Compound; Symmetry; Case; Method; IP [eV]
Li2SrSnS4; I-42m; (100) surface; ML-DFT (r2SCAN); 6.81
(110) AuLuMoS4 surface; P4_122; -; ML-DFT (r2SCAN); 5.34
(001) O5S2Sc2Sn2 surface; I4/mmm; -; ML-r2SCAN+rVV10; 6.79
(010) O2PSrTa surface; Pmc2_1; -; ML-DFT (r2SCAN); 4.60
(110) Ba3NaO21Ta3Zr5 surface; Cmc2_1; -; ML-DFT (r2SCAN); 5.90
Pb4MgO5; I4; (310) surface; ML-DFT (r2SCAN); 4.60
(001) Cu3F2Nb4O12 surface; C2/c; -; ML-DFT (r2SCAN); 7.11
(11-1) AlKO6ScTa surface; C2/c; -; ML-DFT (r2SCAN); 5.54